ML-r2SCAN+rVV10, averaged at 300 K gives Sr₄Y₆SnS₁₅ (Pnma) a direction-averaged hole mass of 1.57 m0. ML-r2SCAN predicts that the (110) facet of Ca₆Pd₅In (Immm) has a surface energy of 0.74 J/m². ML-HSE06 gives Ba₂Ca₄Ag₆Te₉ (P2₁/c) a predicted bandgap of 1.83 eV. ML-HSE06 predicts that V_Sn in MgCdSn₂P₄ (I4̄) (remark: further charges may be stable) has an acceptor level (0/−) above Ev of 1.77 eV.